Surrogate-model predictions

orthorhombic BaCl₂(100) with a fcc Ni(100) overlayer by surrogate r²SCAN+rVV10 (remark: this method failed a lab check: work of separation) => work of separation per unit area 0.78 J/m^2
orthorhombic RuP₂(101) with a hexagonal LaSeF(101̄0) overlayer by surrogate r²SCAN+rVV10 => work of separation per unit area 0.58 J/m^2
hexagonal AlN(101̄0) with a tetragonal Sr₄P₂O(001) overlayer by surrogate r²SCAN+rVV10 => work of separation per unit area 2.07 J/m^2
cubic YNiBi(110) with a hexagonal BeO(101̄0) overlayer by surrogate r²SCAN+rVV10 => work of separation per unit area 0.91 J/m^2
orthorhombic RuGa₂(001) with an orthorhombic PtSi(100) overlayer by surrogate r²SCAN+rVV10 (remark: this method failed a lab check: work of separation) => work of separation per unit area 2.89 J/m^2
cubic La(100) with a tetragonal Ta₂Si(112) overlayer by surrogate r²SCAN+rVV10 => work of separation per unit area 2.88 J/m^2
palmierite-type Ba₃V₂O₈(0001) with a fcc Au(100) overlayer by surrogate r²SCAN+rVV10 (remark: this method failed a lab check: work of separation) => work of separation per unit area 0.46 J/m^2
Sr(111) on top of BeAl₂O₄(101) (olivine type) by surrogate r²SCAN+rVV10 (remark: this method failed a lab check: a work of adhesion's change between two substrates) => interface separation energy 1.36 J/m^2
cubic Ir(111) with an α-MoGe₂(001) overlayer by surrogate r²SCAN+rVV10 => work of separation per unit area 4.27 J/m^2
Cmcm FeAl6(001) on R-3m RbHoSe2(0001) by surrogate r²SCAN+rVV10 (remark: this method failed a lab check: work of separation) => work of separation per unit area 0.25 J/m^2
P-3m1 TiSe2(0001) on Fd-3m LaMg2(111) by surrogate r²SCAN+rVV10 => work of separation per unit area 2.03 J/m^2
orthorhombic Nb₃B₄(001) with a fcc Au(100) overlayer by surrogate r²SCAN+rVV10 => work of separation per unit area 3.56 J/m^2